At the ML-DFT (r2SCAN) level, AgMn2InS4 (I-42m) shows a formation energy per atom of -0.85 eV per atom.